# A fitted model's guesses for possibly hypothetical materials

1. Al₉Pt₂Y₃ (#71): ML-DFT (r2SCAN) formation energy per atom -0.8 eV per atom
2. Pb(111) on Li2O(111) (antifluorite structure): ML-r²SCAN+rVV10 with HSE06 band edges Schottky barrier Φn 5.0 eV
3. AlBO₉ThTi₂ (#44): ML-DFT (r2SCAN) shear modulus 86 GPa
4. a-ZrO₂-HfO₂-Al₂O₃ (38 mol% HfO₂ and 8.7 mol% Al₂O₃, balance ZrO₂): ML-r²SCAN+rVV10 (remark: a learned potential made the glass) mass per unit volume 6.7 g/cm³
5. P63mc CdS(10-10) on Fm-3m CdO(100): ML-r²SCAN+rVV10 with HSE06 band edges valence band offset ΔEv (positive if lower in CdO) 0.2 eV
6. Zr2Cu9BiTe2Se8 (P1): ML-r²SCAN+rVV10 isotopically pure average lattice thermal conductivity at 300 K (r2SCAN, BTE) 1.2 W/m-K
7. GaO₈Se₂Tl (#12): ML-DFT (r2SCAN) (remark: without LO-TO splitting) ω_max(Γ) 974 cm-1
8. 3C-SiC(110)–IrSi interface: ML-r²SCAN with HSE06 band edges (remark: this method failed a lab check) Schottky barrier Φn 0.7 eV
9. Ag(111) [Fm-3m]/Pd₅B₂(100) [C2/c]: ML-r²SCAN+rVV10 (remark: this method failed a lab check) ideal work of separation (W_sep) 2.6 J/m²
10. PdSi₃Ti₂ (#191): ML-DFT (r2SCAN) plasma frequency 2.6 eV
11. a-Ga₀.₄₄Zn₀.₂₉In₀.₂₇O₁.₃₅₅: ML-DFT (r2SCAN) (remark: a learned potential made the glass) zero-frequency dielectric constant 13
12. La₄PPtTe₂ (#10): ML-r²SCAN+rVV10 K0 64 GPa
13. Mn15O16 (I41/amd): ML-DFT (r2SCAN) estimated Eg 0.4 eV
14. a-In₀.₅₉Zn₀.₄₁O₁.₂₉₅: ML-r²SCAN+rVV10 (remark: a learned potential made the glass) mass per unit volume 6.5 g/cm³
15. β-AlGa₀.₅In₀.₅O₃/β-Ga₁.₇₅In₀.₂₅O₃ on β-Al₀.₂₅In₀.₂₅Ga₁.₅O₃(010): an ML model of a dielectric-dependent hybrid+SOC (remark: this method failed a lab check) conduction band offset ΔEc (positive if lower in β-AlIn₀.₅Ga₀.₅O₃) -0.3 eV
16. CrW7F48 (Immm): ML-HSE06+D3 formation energy per atom -2.6 eV per atom
17. GaN/amorphous Mg₀.₇Y₀.₃O₁.₁₅ interface: ML-r²SCAN with hybrid band edges (remark: a learned potential made the glass; this method failed a lab check) conduction band offset (Mg₀.₇Y₀.₃O₁.₁₅ relative to GaN) 1.1 eV
18. BiRbTe₂(10-13) (#194): ML-r²SCAN+rVV10 VBM depth below vacuum 4.5 eV
19. GeRhSc(210) (#62): ML-DFT (r2SCAN) E_vac − EF 4.1 eV
20. Si₀.₂₅Ge₀.₆₅₆₂₅Sn₀.₀₉₃₇₅/Ge₀.₄₆₈₇₅Si₀.₅₃₁₂₅ on Si₀.₅₆₂₅Ge₀.₄₃₇₅(110): ML-HSE06+SOC (remark: this method failed a lab check) conduction band offset ΔEc (positive if lower in Si₀.₂₅Ge₀.₆₅₆₂₅Sn₀.₀₉₃₇₅) 0.1 eV
21. amorphous SiO₂/HfO₂ interface modified by an oxide layer of 75 at.% Mg and 25 at.% B on a cation basis: ML-DFT (r2SCAN) (remark: a learned potential made the glass; this method failed a lab check; the HfO2 is largely crystalline) threshold voltage shift -0.29 V
22. ordered Sr₂Si₀.₅Ge₀.₅O₄ (#164): ML-hybrid DFT (HSE06) electronic contribution to the dielectric constant 3.3
23. Cs₂ZrCl₆(100) [Fm-3m] covered by LiZnN(110) [F-43m]: ML-r²SCAN+rVV10 with HSE06 band edges valence band offset ΔEv (positive if lower in Cs₂ZrCl₆) 3.6 eV
24. Zr₂InN(0001) [P6₃/mmc]/CuAlTe₂(001) [I-42d]: ML-r²SCAN+rVV10 (remark: this method failed a lab check) ideal work of separation (W_sep) 2.5 J/m²
25. BaF₂(111) [Fm-3m] covered by In₄Sn₃O₁₂(01-1) [P-1]: ML-r²SCAN+rVV10 with HSE06 band edges valence band offset ΔEv (positive if lower in BaF₂) 2.2 eV
26. HfMgRb₂S₄ (#13): ML-r²SCAN+rVV10 estimated Eg 2.2 eV
27. SnSeS (P3m1), substitutional terbium impurity at the tin site: ML-r²SCAN+rVV10 with HSE06 band edges (remark: further charges may be stable; 4f levels left out) (0/-) defect level above the top of the valence band 0.5 eV
28. a-Te₅₈S₃₂Sc₁₀: ML-r²SCAN+rVV10 (remark: a learned potential made the glass) mass per unit volume 4.7 g/cm³
29. Co₅Ga₃Y (#62): ML-r²SCAN, quasi-harmonic to first order mean linear thermal expansion coefficient at 300 K from r2SCAN 13 ×10⁻⁶ K⁻¹
30. F₆SnTi(100) (#19): ML-DFT (r2SCAN) specific surface energy 0.2 J/m²
31. C₇H₅CuN₅O₃(1-13) (#2): ML-r²SCAN+rVV10 specific surface energy 0.2 J/m²
32. BCo₂ (#60): ML-DFT (r2SCAN) formation energy per atom -0.2 eV per atom